Machine-learned estimates follow: all values approximate what the named method would give, and none is a calculation or measurement. Some random noise has been added.

For a single Cl interstitial attached to the dopant-decorated vacancy Ge3V in silicon, the interstitial detachment energy (cost of moving the added interstitial far from the cluster, all species neutral) at the ML-HSE06 level of theory is 3.4 eV.
For reference, the ML-r2SCAN interfacial segregation energy (energy at the preferred interface site, taking the semiconductor interior as zero) for the S-on-Si substitution at the junction of Mo3Si and Si(110) (remark: an idealized interface) is -2.6 eV.
The ML-HSE06 functional places the binding energy (cost of moving the two defects far apart, all species neutral) for a pair of adjacent defects in Sc2O3 comprising the Li interstitial and an extra Hf atom between lattice sites at -0.1 eV.
The short answer is that the ML-HSE06 pair binding energy for Au on the Ti sublattice directly beside interstitial Ag in SrTiO3 (remark: all defects neutral) is about 2.95 eV.
ML-r2SCAN puts the segregation energy (best interface site versus semiconductor bulk, negative values favour pile-up) for a single B atom replacing Si where Ti3Pt5 meets Si(111) (remark: an idealized interface) at -0.3 eV.
Property: dopant segregation energy (positive if the dopant prefers the semiconductor interior to every interface site); system: one Mg atom in place of a host Si atom at the SiGe(001) face beneath a layer of TiSi (remark: an idealized interface); ML-r2SCAN value: -1.9 eV.
Going by ML-r2SCAN+rVV10, the relaxed separation energy per unit area for an overlayer of W(110) on rock salt-type TiC(110) with 10.7 atoms/nm² of C at the buried interface (remark: this method has passed no lab check, and failed one on pairs that react) should be 3.7 J/m².
The ML-r2SCAN segregation energy (minimum dopant energy over interface sites minus its energy within the semiconductor) for one vanadium atom in an interstitial position in the interfacial region of HfSn/Si(001) (remark: an idealized interface) is about -2.4 eV.
The ML-HSE06 prediction for the pair binding strength (energy by which the neutral pair lies below its separate neutral constituents) of wurtzite GaN with Pd substituting for Ga sitting right next to a vacancy left by a missing Ga atom is 1.10 eV.
The ML-r2SCAN data give the segregation energy for a single Cl interstitial at the Zr5Ge3 (Mn5Si3 type)/Si(110) interface (remark: an idealized interface) as -3.25 eV.
ML-r2SCAN+rVV10 work of separation after relaxation for zircon-type YVO4(100) coated with CuPd(110), with Ti impurities at 7.9e14 cm⁻² at the boundary (remark: this method failed a lab check: a work of adhesion's change between two substrates): 2.3 J/m2.
